Crystal	Symmetry	Functional	K0 [GPa]
La₇Sc₄Hg₄BiS₂₀	No. 5	ML-r²SCAN	60
TaMn₆Sn₇Pd₁₅	No. 141	ML-r²SCAN	140